# Values estimated by a neural network for known or invented materials

crystal, symmetry, method, hole effective mass including the polaron correction [mₑ]
Ti2Nd2O7, "Fd-3m, #227", ML-DFT (r2SCAN), 4.8
SrSi4O9, "P321, #150", ML-DFT (r2SCAN), 13.6
Li3FeO3, P1, ML-DFT (r2SCAN), 11.7
LiC6N2H4SCl, Ima2, ML-r²SCAN+rVV10 and r²SCAN, 6.6
GaMgPS, "R3m, #160", ML-DFT (r2SCAN), 0.71
Sr3SbN, Pm-3m, ML-DFT (r2SCAN), 0.41
HfZrS6, "Pm, #6", ML-r²SCAN+rVV10 and r²SCAN, 1.02
InCo2Mo2Sb, "I-42d, #122", ML-DFT (r2SCAN), 0.77
Sr4Co6AsRhO17, "P21, #4", ML-DFT (r2SCAN), 7.5
TiScYO5, "P41212, #92", ML-DFT (r2SCAN), 8.7
BaSr9YSnAs3P9, P21, ML-r²SCAN+rVV10 and r²SCAN, 1.33
Ag2Sr3Te4, "C2/m, #12", ML-r²SCAN+rVV10 and r²SCAN, 0.69
BiTlP2S6, "P21, #4", ML-DFT (r2SCAN), 3.00
InSr3Se4Br, "I4/mcm, #140", ML-r²SCAN+rVV10 and r²SCAN, 1.58
Cd4Ho4Rb3CsSe12, "Cmcm, #63", ML-r²SCAN+rVV10 and r²SCAN, 1.42
HfLi4Te4, "I-42m, #121", ML-r²SCAN+rVV10 and r²SCAN, 1.63
YB3O6, "C2/c, #15", ML-DFT (r2SCAN), 8.2
Al4Te4SO, "C2, #5", ML-r²SCAN+rVV10 and r²SCAN, 0.81
Mn7Sb2S10, "P31c, #159", ML-r²SCAN+rVV10 and r²SCAN, 2.19
CaSi2EuO6, Amm2, ML-DFT (r2SCAN), 18.0
BiInCu2Hf2, "I-42d, #122", ML-DFT (r2SCAN), 0.66
InRa3Se4Br, "P2/c, #13", ML-r²SCAN+rVV10 and r²SCAN, 2.40
Mg4MnSe5, Cm, ML-r²SCAN+rVV10 and r²SCAN, 2.64
CuC4NH3I, "P-1, #2", ML-r²SCAN+rVV10 and r²SCAN, 3.9